# Machine-learning estimates for real and hypothetical materials (not calculations)

According to ML-DFT (r2SCAN), an isolated Te impurity in palladium has an enthalpy of dissolution of the solute from its elemental form of -0.8 eV. According to ML-DFT (r2SCAN), a (100) slab of tetragonal Cd1 Ge2 Mn2 (P4/mbm) has a surface energy per unit area of 0.8 J m-2. At the ML-hybrid DFT (HSE06) level, amorphous Si77Mg23 oxide (remark: a learned potential made the glass) shows a predicted energy gap including band tails of 5.6 eV. At the ML-DFT (r2SCAN) level, a (211) slab of cubic Be4 Co3 Fe1 (Im$\bar{3}$m) shows a surface energy per unit area of 2.7 J m-2. According to ML-DFT (r2SCAN), RbBe2(BO3)F2 (R32) has a static relative permittivity of 4.8. At the ML-r²SCAN+rVV10 level, C$_{30}$Bi$_{70}$ glass (mass density 2.627 g cm⁻³) (remark: a learned potential made the glass) shows a Young's modulus of elasticity of 64 GPa. According to ML-DFT (r2SCAN), the neutral V$_\text{O}$ defect in tetragonal O6 Pt2 Ta1 (P4$_2$/mnm) (O-rich regime) has a formation energy E$_f$ of 2.6 eV. At the ML model of a dielectric-dependent hybrid+SOC level, the junction between β-Al$_{1.25}$In$_{0.5}$Ga$_{0.25}$O$_3$ and β-Al$_x$In$_{1-x}$GaO$_3$ (x = 0.75), strained to β-Sc$_{0.75}$Ga$_{1.25}$O$_3$ ($\bar{2}$01) (remark: this method failed a lab check) shows a conduction band offset E$_c$(second layer) − E$_c$(first layer) of -0.1 eV. According to ML-DFT (r2SCAN), the (111) surface of Mn4AlGe (P4/nmm) has a surface energy per unit area of 1.5 J m-2. According to ML-DFT (r2SCAN), cubic Ba1 H3 Ni1 (Pm$\bar{3}$m) has a compression modulus of 71 GPa. At the ML-DFT (r2SCAN) level, cubic Hf1 O6 Ra1 Zn1 Zr1 (F$\bar{4}$3m) shows an electron effective mass m* of 0.6 m_e. At the ML-r²SCAN+rVV10 with HSE06 band edges level, the Ga (010)/BaO-terminated BaSnO$_3$ (001) interface shows a Schottky barrier Φ$_n$ of -0.5 eV. According to ML-HSE06, on the structure from r²SCAN, tetragonal Cd2 Sr1 Te4 Zn1 (I$\bar{4}$) has an ion-clamped dielectric constant from the HSE06 hybrid functional of 6.4. At the ML-DFT (r2SCAN) level, a (10$\bar{1}$0) slab of hexagonal N1 Pa1 Ti2 (P6$_3$/mmc) shows an E$_{vac}$ − E$_F$ of 3.5 eV. According to ML-r²SCAN+rVV10 with HSE06 band edges, a P3$_1$21 BeF$_2$ (10$\bar{1}$0)/I$\bar{4}$2m Cu$_2$HgSiTe$_4$ (110) heterostructure, fit 3 has a valence band offset E$_v$(film) − E$_v$(substrate) of -6.6 eV. At the ML-r²SCAN+rVV10 with HSE06 band edges level, a Pnma SrHfO$_3$ (010)/P$\bar{3}$m1 SrMg$_2$Bi$_2$ (0001) heterostructure shows a valence band offset E$_v$(film) − E$_v$(substrate) of -4.6 eV. According to an ML model of a dielectric-dependent hybrid+SOC, the junction between SrTi$_x$Ge$_{1-x}$O$_3$ (x = 0.25) and PbTiO$_3$, strained to SrZr$_{0.5}$Ti$_{0.5}$O$_3$ (001) (remark: this method failed a lab check) has a conduction band offset E$_c$(second layer) − E$_c$(first layer) of -0.3 eV. At the ML-DFT (r2SCAN) level, Co$_{46}$Fe$_{31}$B$_{23}$ glass (remark: a learned potential made the glass) shows a density (d) of 7.9 g/cm^3. According to ML-r²SCAN+rVV10, Ir(111) on KCl(110) (rock salt structure) (remark: this method failed a lab check) has a separation work of 0.5 J m-2. At the ML-r²SCAN+U+rVV10 level, trigonal Ba3 Ni1 O9 Ru1 Sb1 (P$\bar{3}$m1) shows an electron effective mass m* of 9 m_e. According to ML-DFT (r2SCAN), a (311) slab of monoclinic P1 Pd2 Sr8 (C2/m) has an E$_{vac}$ − E$_F$ of 2.6 eV. At the ML-DFT (r2SCAN) level, amorphous Ge$_{22}$Si$_{23}$Sb$_{25}$Te$_{30}$ (remark: a learned potential made the glass) shows an ε$_s$ of 24. At the ML-DFT (r2SCAN) level, a neutral Ga vacancy in GaNi4Cu (F-43m) (Ga-rich) shows a formation energy E$_f$ of 2.7 eV. According to ML-r²SCAN+rVV10, amorphous Si$_{0.74}$B$_{0.26}$O$_{0.575}$N$_{0.863}$ (remark: a learned potential made the glass) has a formation energy of -1.7 eV atom⁻¹. At the ML-r²SCAN+rVV10 with HSE06 band edges level, an I4/mcm TlSe (110)/I4/mmm Ba$_4$Sb$_2$O (001) heterostructure shows a valence band offset E$_v$(film) − E$_v$(substrate) of -0.4 eV. At the ML-HSE06+SOC level, the junction between GaAs$_{1-x}$Sb$_x$ (x = 0.1875) and Hg$_{0.25}$Zn$_{0.75}$S$_{0.5}$Te$_{0.5}$, strained to GaAs (001) (remark: this method failed a lab check) shows a valence band offset E$_v$(first layer) − E$_v$(second layer) of 0.4 eV. At the ML-r²SCAN+rVV10 level, a (110) slab of tetragonal Be2 Cd3 Mg1 S6 (I$\bar{4}$2d) shows an ionization potential (IP) of 6.5 eV. According to ML-DFT (r2SCAN), BiTaOF6 (Aem2) has a clamped-ion dielectric permittivity ε(∞) of 2.9. At the ML-r²SCAN+rVV10 level, the Pt$_3$Sn (111)/ML InSe junction shows a W$_{ad}$ (unrelaxed) of 0.6 J m-2. According to ML-r²SCAN+rVV10, monolayer PtTe2 on Pb(111) has a W$_{ad}$ (unrelaxed) of 0.5 J m-2. According to an ML model of the study of adsorption in HSE06+D4 (starting from r²SCAN's structures), a (10$\bar{1}$0) slab of hexagonal Au1 La1 Pt1 (P$\bar{6}$2m) has a ΔE_H* (HSE06+D4) of -0.6 eV. According to ML-r²SCAN+U, monoclinic Ce1 O6 Sr2 Ta1 (P2$_1$/c) (T/K = 300) has an isotopically pure lattice thermal conductivity of 2.4 W m⁻¹ K⁻¹.